Estimates, from a fitted model

For each compound: ML-estimated shear modulus [gigapascals]; ML-estimated enthalpy of formation [eV/atom]; ML-estimated melting point [K]; ML-estimated thermal conductivity k [W/(cm K)]
K$_{0.92}$Cs$_{0.08}$ [Im-3m, cubic]: 0.99 -0.01 354 0.55
NaCdF$_3$: 22.9 -2.62 1107 0.0227
Ti$_2$AlC$_{0.23}$N$_{0.77}$: 119 -1.11 2288 0.255
Sn$_2$Fe$_2$Tl$_3$Mn$_3$F$_{21}$: 22.5 -2.54 961 0.0110
Lu$_{0.97}$Eu$_{0.03}$NiC$_2$: 105 -0.43 1896 0.168
Ti$_3$Si$_{0.41}$Ge$_{0.59}$C$_2$: 133 -0.90 2455 0.318
Tb$_2$S$_2$O$_7$: 38.4 -2.68 1407 0.0350
Ga$_2$SrLa$_2$O$_7$: 74 -3.10 1874 0.0251
AlMnFe: 77 -0.24 1504 0.130
CoGa$_8$Sm$_2$: 48.1 -0.50 1245 0.286
Ba$_{0.92}$Ni$_4$Sb$_{8.56}$Sn$_{3.44}$: 43.0 -0.32 1097 0.137
ZrNi$_2$B$_3$Mo$_6$: 134 -0.39 2099 0.166
Y$_{0.99}$Ca$_{0.01}$CrO$_3$: 107 -3.21 2685 0.0451
Co$_7$Te$_6$: 34.8 -0.19 1218 0.058
HoAlCo: 43.3 -0.46 1413 0.119
Fe$_4$P$_{10}$PbO$_{22}$: 28.1 -2.02 1012 0.0265
Al$_2$La$_2$BaS$_7$: 27.8 -2.07 1561 0.0084
SrH$_2$O$_2$: 19.6 -2.01 1016 0.081
FeY$_2$O$_4$: 55 -3.21 2127 0.0356
Cu$_6$Cl$_5$ [C2/c, monoclinic]: 10.4 -0.65 707 0.0062
Li$_2$SbBr$_5$: 8.3 -1.19 628 0.0054
Rh$_2$Sm$_2$SrO$_7$: 71 -2.57 1935 0.0227
AgDyMg: 19.2 -0.28 1115 0.175
Al$_2$CaBa$_2$P$_4$: 33.9 -1.15 1747 0.0139
SnB$_2$Mo$_5$ [I4/mcm, tetragonal]: 122 -0.27 2220 0.199
Rh$_2$AlEr: 68 -1.01 1973 0.60
Mn$_3$Al$_2$Ge$_3$O$_{12}$ garnet: 85 -2.43 1769 0.0396
BrCl$_5$: 4.10 -0.14 189 0.0097
CdCaRbF$_5$: 21.9 -3.22 1256 0.0158
F$_4$RbY: 22.7 -3.99 1242 0.0252
Ti3Al0.935Ga0.165C1.8: 122 -0.82 2299 0.293
ZrC$_{0.376}$N$_{0.564}$: 167 -1.62 3249 0.500